monoclinic Ge2In8Ni3O32Si6Sr (C2/c, no. 15), N on the Ge site (N(Ge)), under the most favorable growth conditions for the defect
functional: ML-r2SCAN with HSE06 band edges
remark: further charges may be stable
formation energy at the VBM for charge state -1: 8.10 eV